compound & space group & case & theory & E$_{vac}$ − E$_F$ [eV] \\
\hline
NiPd$_2$Te$_6$ & P-31m & (2-1-12) face & ML-r2SCAN+rVV10 & 4.89 \\
DyW2 & Fd-3m & (210) surface & ML-r2SCAN meta-GGA & 3.57 \\
YSi & Pnma & (011) surface & ML-r2SCAN meta-GGA & 2.79 \\
Y$_4$CdS$_2$ & Cmcm & (131) face & ML-r2SCAN meta-GGA & 3.15 \\
TaCoB & Cmcm & (010) face & ML-r2SCAN meta-GGA & 4.83 \\
La7Sc2Fe7Ni14Ag & R-3m & (0001) surface & ML-r2SCAN meta-GGA & 2.60 \\
Sc$_7$PS$_7$ & F-43m & (210) face & ML-r2SCAN+rVV10 & 3.23 \\
LaC$_4$ & C2/m & (110) face & ML-r2SCAN meta-GGA & 2.59 \\
LiMgAl$_6$ & Fm-3m & (100) face & ML-DFT-LDA & 4.17 \\
LuAg$_2$Bi$_2$ & Cmcm & (010) face & ML-r2SCAN+rVV10 & 4.29 \\
As4Ir3SeS & R-3m & (10-14) surface & ML-r2SCAN meta-GGA & 5.01 \\
SrIr$_2$P$_2$ & C2/c & (100) face & ML-r2SCAN meta-GGA & 3.29 \\
ScGa3Dy2 & P-3m1 & (10-11) surface & ML-r2SCAN meta-GGA & 3.42 \\
Sc3SiCo & Cmcm & (110) surface & ML-r2SCAN meta-GGA & 3.15 \\
YNbN$_2$ & R-3m & (10-17) face & ML-r2SCAN meta-GGA & 2.54 \\
ThAlPb & I4/mmm & (112) face & ML-r2SCAN meta-GGA & 3.78 \\